At the ML-r²SCAN+rVV10 level, Co(0001) deposited on TiSi(001) (FeB structure) (remark: this method failed a lab check) shows a work of separation of 3.67 J/m².
At the ML-r²SCAN+rVV10 level, melt-quenched amorphous HfLaBOxNy (Hf:La:B = 69:16:15, O:N = 67:33) (remark: a learned potential made the glass) shows a formation energy of -2.91 eV/atom.